- Te0.53As0.33Ga0.08Mg0.06 glass: ML-r2SCAN+D3 (remark: a learned potential made the glass) predicted bandgap without tail states 1.11 eV
- S0.43Si0.22Ge0.15Sb0.14Se0.06 glass: ML-r2SCAN+D3 (remark: a learned potential made the glass) predicted bandgap without tail states 1.77 eV
- S0.92Ge0.08 glass: ML-HSE (remark: a learned potential made the glass) predicted bandgap without tail states 3.28 eV
- Al0.51Ta0.42Y0.07O1.92 glass: ML-r²SCAN (remark: a learned potential made the glass) predicted band gap (tail states included) 3.86 eV